1. FrNpF6 (francium neptunium fluoride) (space group R-3, no. 148), F diffusion via vacancies, ion charge: -1, path: the easiest: ML-HSE06 on a learned potential's paths migration barrier E_m 0.31 eV
2. Li2GeSe3 (space group Cc, no. 9), Li diffusion via vacancies, ion charge: 1, path: the easiest: ML-r2SCAN+rVV10 on a learned potential's paths migration barrier E_m 0.40 eV
3. Ba2Zr7O16 (barium zirconium oxide) (space group R-3, no. 148), O diffusion via vacancies, ion charge: -2, path: the easiest: ML-r2SCAN on a learned potential's paths migration barrier E_m 0.91 eV
4. Cu3As (space group Pm-3m), Cu migration by the interstitial mechanism, charge: 1, path: the easiest: ML-r2SCAN on a learned potential's paths migration barrier E_m 0.10 eV
5. Ti3Au12Zn intermetallic (space group P4/mmm, no. 123), Au(i) migration, path: the easiest: ML-r2SCAN on a learned potential's paths migration barrier E_m 0.16 eV
6. LiBSe2 (space group I-42d, no. 122), Li diffusion via vacancies, ion charge: 1, path: the easiest: ML-HSE06 on a learned potential's paths migration barrier E_m 0.36 eV
7. SrZrN2 (space group R-3m), Zr migration by the vacancy mechanism, charge: 2, path: the easiest: ML-HSE06 on a learned potential's paths migration barrier E_m 2.67 eV
8. Cr3Ga intermetallic (space group Pm-3n, no. 223), Cr diffusion via vacancies, path: the easiest: ML-r2SCAN on a learned potential's paths migration barrier E_m 0.98 eV